Formula; Space group; System; Functional; Remark; Result
B9TaTi5; Cmcm, No. 63; -; ML-DFT (r2SCAN); -; ΔEf -1.1 eV per atom
amorphous Ag38In37Ga25 oxide; -; -; ML-DFT (r2SCAN); a learned potential made the glass; εs 15
CuSb; P6_3/mmc, No. 194; -; ML-DFT (r2SCAN); -; bare plasma frequency ωpl 7.9 eV
tetragonal Ba2ZrO4(001) deposited on orthorhombic SiSe2(110); -; -; ML-r2SCAN+rVV10 with HSE06 band edges; -; valence-band offset (Ba2ZrO4 minus SiSe2) 1.2 eV
RbCdAuSe2; Cmme; -; ML-r2SCAN+rVV10; -; bulk modulus K 25 GPa
β-Al1.25Ga0.75O3/β-Al0.5In0.25Ga1.25O3 heterostructure on a (010) β-Al0.5Ga1.5O3 substrate; -; -; an ML model of a dielectric-dependent hybrid + spin-orbit coupling; this method failed a lab check; valence-band offset (β-Al1.25Ga0.75O3 minus β-Al0.5In0.25Ga1.25O3) -0.2 eV
Cl2Cu2O6SrTe2; P2_1, No. 4; evaluated at temperature T = 300 K; ML-DFT (r2SCAN); -; lattice thermal conductivity without isotope scattering 1.4 W/m-K
ZnMo/amorphous SiO2 gate stack; -; -; ML-DFT (r2SCAN); a learned potential made the glass; unrelaxed work of separation 0.4 J/m^2
PbHfO3/BaZrO3 on CaZrO3(001); -; -; an ML model of a dielectric-dependent hybrid + spin-orbit coupling; this method failed a lab check; valence-band offset (PbHfO3 minus BaZrO3) 1.1 eV
ClGaK6Te4; P6_3mc, No. 186; -; ML-r2SCAN and r2SCAN+rVV10; -; total (electronic + ionic) dielectric constant 7
a-Te0.72Ti0.28; -; -; ML-r2SCAN+rVV10; a learned potential made the glass; formation energy -0.4 eV per atom
OsS2; P63/mmc; (0001) surface; ML-DFT (r2SCAN); -; r²SCAN ΔE_ads(F) 0.6 eV